compound	symmetry	case	functional	remark	result
LiInS2	I4/mcm	-	ML-r²SCAN+rVV10	without LO-TO splitting	top zone-centre optical mode 391 cm⁻¹
RuH	No. 66	(130) slab	ML-r2SCAN	-	work function φ 4.91 eV
GaAs0.6875P0.3125/In0.375Al0.3125Ga0.3125P on In0.25Ga0.75As(001)	-	-	ML-HSE06 + SOC	this method failed a lab check	conduction band offset of In0.375Al0.3125Ga0.3125P with respect to GaAs0.6875P0.3125 0.12 eV
SrTaON2	No. 12	migration of the N interstitial, ion charge: 2, path: the easiest	ML-r²SCAN on a learned potential's paths	-	activation barrier for hopping 0.93 eV
HgBe4Te4Se	No. 44	(010) slab, from the bulk band edges	ML-r²SCAN+rVV10	-	valence band maximum below the vacuum level 5.26 eV
ZnGa2O4(001) covered by Rh(001)	-	-	ML-r²SCAN+rVV10	this method failed a lab check	work of separation 1.59 J/m²
LaZnTlSe3	No. 63	-	ML-HSE06	-	estimated VBM–CBM gap 2.53 eV
Nb11Ta9.9W6.6O72.4 glass	-	-	ML-r²SCAN+rVV10	a learned potential made the glass	elastic modulus 58 GPa